Machine-learning estimates, not calculations

4H-silicon carbide, diffusion of the S_C-V_C complex, +2 charge state | surrogate DFT (r2SCAN) | migration barrier 4.83 eV
alpha-aluminum oxide [R-3c], niobium at the aluminum position next to an interstitial copper atom | ML-estimated hybrid DFT (HSE06) | binding energy (positive if they attract) (Nb_Al(+2) + Cu_i(+3) → Nb_Al–Cu_i(+5)) -1.86 eV
HZO (HfZrO4) [Pc], iron at the zirconium position next to magnesium at the hafnium position, compositionally ordered alloy | estimated hybrid DFT (HSE06) (remark: shallow levels aren't counted) | transition level above valence band (+1/0) 0.78 eV
m-hafnia, hafnium monovacancy next to an interstitial copper atom | ML-hybrid DFT (HSE06) | binding energy (positive if they attract) (between neutral defects) 6.87 eV
low quartz (silicon dioxide), gallium at the silicon position next to tin at the silicon position | ML-estimated hybrid DFT (HSE06) (remark: shallow levels aren't counted) | transition level above valence band (-1/-2) 7.29 eV